crystal  method  remark  estimated energy gap including band tails [eV]
amorphous Y2O3-SiO2-HfO2 (32.5 mol% Y2O3 and 6.6 mol% HfO2, balance SiO2)  ML-DFT (r2SCAN)  a learned potential made the glass  4.6